Machine-learning estimates

Formula; Symmetry; System; Method; Remark; Result
Y3NiGeSe7; P63; at 300 K; ML-DFT (r2SCAN); -; isotopically pure lattice thermal conductivity 0.94 W/(m K)
Al₂Ni₃Ag₃W₉(011̄8); R3̄m; -; ML-r2SCAN+rVV10; -; work function 4.62 eV
Ba₄YBi₂TaO₁₂; R3; -; ML-DFT (r2SCAN); -; estimated band gap 1.49 eV
LiSr₂ClO₆; C2/m; -; ML-DFT (r2SCAN); -; mean electron mass 0.76 electron masses
alpha-BaCu₂Se₂(011); -; from the bulk band edges; ML-r2SCAN+rVV10; -; ionization potential 3.67 eV
BiW on amorphous HfO₂; -; -; ML-DFT (r2SCAN); a learned potential made the glass; unrelaxed work of separation 0.20 J/m²
CaAg₂GeS₄(101); I4̄2m; -; ML-r2SCAN+D4; -; ionization potential 5.04 eV
La15Sc7TaCo5; P31m; -; ML-DFT (r2SCAN); -; plasma frequency 1.60 eV
BaIrO₃; Pnma; Ir_Ba + Ba_Ir antisite pair, charge: 0; ML-DFT (r2SCAN); -; energy to exchange two nearby atoms 4.50 eV
glassy Zn-Ta-O (cation ratio Zn:Ta = 94:6); -; -; ML-r2SCAN+rVV10; a learned potential made the glass; Young's modulus 89 GPa
Ra3SnO; Pm-3m; (211) surface; ML-r2SCAN+rVV10; -; work function 2.10 eV
Rh2Ge on AlGaN2(0001); -; -; ML-DFT (r2SCAN); -; interface energy 1.73 J/m²
Ho₃Zn₃Pt₅; Pmmm; -; ML-DFT (r2SCAN); -; energy of formation -1.05 eV per atom
Rb₂CuTaTe₂Se₂(102̄); C2/c; from the bulk band edges; ML-r2SCAN+rVV10; -; ionization potential 4.39 eV
Ho₆Nb₅Al₆Si₄Ge₉; C2/m; -; ML-r2SCAN, quasi-harmonic to first order; -; mean linear thermal expansion at 300 K by r2SCAN 9.7 10⁻⁶/K
Ta2MoFe6; P-6m2; -; ML-DFT (r2SCAN); -; bulk modulus 194 GPa